# Surrogate-model predictions (not first-principles results)

Q: What does ML-DFT-HSE06 give for the (110) surface of As3Ga4P [I-42m] (from the bulk band edges)?
A: The valence band maximum below the vacuum level is 5.40 eV.